## PtSrF₆ (R-3), Sr–Pt antisite pair, charge: 0
ML-r2SCAN+U results
energy to exchange two nearby atoms: 4.24 eV

## Zr3Ga2Co4 (P-6m2), (0001) surface
ML-r²SCAN results
work function: 3.55 eV

## amorphous Ni oxynitride with 30% N
ML-r2SCAN with HSE06's shift results
remark: a learned potential made the glass; this method failed a lab check
predicted Tauc gap: 3.05 eV

## Ti2Cu2Zn (P23), (211) surface
ML-PBEsol results
work function: 4.05 eV